Values estimated by a neural network for materials that may not exist (not calculations):

Calculations on the junction between Al0.6875Ga0.3125As0.375Sb0.625 and Mg0.4375Hg0.5625S, pseudomorphic on InP0.75Sb0.25(001) with ML-HSE06 with spin–orbit coupling (remark: this method failed a lab check) yield an electron barrier from the first layer into the second of -1.13 eV. Calculations on tetragonal ordered Ga2.5In0.5Te2 in I4/mmm with ML-PBEsol, from the Fermi surface yield a mean plasma frequency of 4.97 eV. Calculations on tetragonal Mg5RhPb in P4/mmm with ML-r2SCAN meta-GGA yield a formation energy of -0.23 eV per atom. With ML-r²SCAN+rVV10, we obtain for bilayer SbIrTe4 (remark: this method failed a lab check) a work of separation of 0.454 J/m². With ML-r2SCAN meta-GGA, we obtain for amorphous Se45Sc43Al12 oxynitride with 28% N (remark: a learned potential made the glass) a formation energy of -2.17 eV/atom. With ML-HSE06 hybrid DFT, we obtain for hexagonal Zn3Al2Ge3O12 in P6_3/mmc an estimated band gap of 4.34 eV. With an ML model of a dielectric-dependent hybrid with spin–orbit coupling, we obtain for the junction between β-Ga0.5Al1.5O3 and β-AlGa0.5In0.5O3, pseudomorphic on β-Al1.5Ga0.5O3(001) (remark: this method failed a lab check) a hole barrier from the first layer into the second of -0.49 eV. With ML-PBEsol with spin–orbit coupling, we obtain for cubic TaV3 in Fm-3m a phonon-limited resistivity at 300 K of 39.7 μΩ cm. Calculations on hexagonal NaF in P6_3mc with ML-r2SCAN meta-GGA yield an estimated band gap of 6.54 eV. With ML-r²SCAN+rVV10 with HSE06 band edges, we obtain for SiO2(10-10) (P3_221)/Ag2ZnSnS4(001) (I-42m) a valence offset (film less substrate) of -2.94 eV. With ML-r²SCAN+rVV10, we obtain for a Nb3Te4(10-10) (P6_3/m)/SiGe(110) (F-43m) stack (remark: this method failed a lab check) a work of separation of 1.33 J/m². With ML-r²SCAN+rVV10, we obtain for Zn(0001) on Mo2N(001) (anti-anatase structure) (remark: this method failed a lab check) a work of separation of 2.15 J/m². With an ML model of a learned potential, we obtain for Ge50Se33As17 glass a density of 4.73 g/cm³. Calculations on Se50Te36Ca14 glass with ML-r²SCAN+rVV10 (remark: a learned potential made the glass) yield a Young's modulus of 20.5 GPa. Calculations on monoclinic NaLi2Au3O6 in P2 with ML-r2SCAN meta-GGA yield an estimated band gap of 1.78 eV. With ML-DD-RSH-CAM, we obtain for an O_i center in orthorhombic PtOBr2 in Pca2_1 (remark: further charges may be stable) a transition level above valence band (+1/0) of 0.65 eV.